A fitted model's guesses for known or invented materials (not first-principles results):

Mg-Zn-Al compound Mg14ZnAl (Amm2) by ML-DFT (r2SCAN) => ΔE_f 0.02 eV per atom
Mg10VO12 (magnesium vanadium oxide) (C2) by ML-DFT (r2SCAN) => ΔE_f -2.94 eV per atom
CuGa2N5Si2 (Pbcn) by ML-DFT (r2SCAN) => ΔE_f -0.73 eV per atom
Ac3TiTe2 (actinium titanium telluride) (C2/m) by ML-hybrid DFT (HSE06) => ΔE_f -1.03 eV per atom
BaCuP (barium copper phosphide) (P2_13) by ML-r2SCAN+rVV10 => ΔE_f -0.83 eV per atom
GeS (R-3m) by ML-HSE06+D3 => ΔE_f -0.24 eV per atom
Mn-Mo-Ir compound Mn2MoIr6 (Cmmm) by ML-DFT (r2SCAN) => ΔE_f -0.29 eV per atom
NaEuBa2F8 (sodium europium barium fluoride) (I422) by ML-r2SCAN+U => ΔE_f -3.90 eV per atom